- Ce2Y3MgIn14Ni6 in No. 156: ML-r2SCAN imaginary dielectric function ε_2 (interband only) at 1 eV 33.7
- LaLi2Ga6 in No. 71: ML-r2SCAN imaginary dielectric function ε_2 (interband only) at 1 eV 27.0
- Ce3In in No. 221: ML-r2SCAN imaginary dielectric function ε_2 (interband only) at 1 eV 50.4
- Ba5Cd2Bi5F in No. 63: ML-r2SCAN+rVV10 imaginary dielectric function ε_2 (interband only) at 1 eV 2.77
- FePd2Cu in No. 123: ML-r2SCAN imaginary dielectric function ε_2 (interband only) at 1 eV 43.0
- YMo2SiSc in Cmcm: ML-r2SCAN imaginary dielectric function ε_2 (interband only) at 1 eV 33.5
- GaCoInZn in No. 119: ML-r2SCAN imaginary dielectric function ε_2 (interband only) at 1 eV 25.9
- CaLa2Pd9 in R-3m: ML-r2SCAN imaginary dielectric function ε_2 (interband only) at 1 eV 33.1
- MgAl4 in No. 87: ML-r2SCAN imaginary dielectric function ε_2 (interband only) at 1 eV 41.9
- Zr4Ru3Rh in Pmmm: ML-r2SCAN imaginary dielectric function ε_2 (interband only) at 1 eV 29.4
- CaLa4GaGe3IrRh in No. 119: ML-r2SCAN imaginary dielectric function ε_2 (interband only) at 1 eV 25.9
- Ti6VCu3NiN9 in Pmmm: ML-r2SCAN imaginary dielectric function ε_2 (interband only) at 1 eV 33.5
- Ti6Cu6Si3SnRu in No. 189: ML-r2SCAN imaginary dielectric function ε_2 (interband only) at 1 eV 35.3
- Zr9Si4Ag3 in No. 194: ML-r2SCAN imaginary dielectric function ε_2 (interband only) at 1 eV 34.3
- ScZrPSe in R3m: ML-r2SCAN imaginary dielectric function ε_2 (interband only) at 1 eV 33.1
- Ca2CoGe6Ir in No. 162: ML-r2SCAN imaginary dielectric function ε_2 (interband only) at 1 eV 30.0